A fitted model's guesses for real and hypothetical materials (not simulated directly).

* MgTiGeO5 [Pnma, #62], (001) face: ML-r²SCAN+U ionisation energy 7.2 eV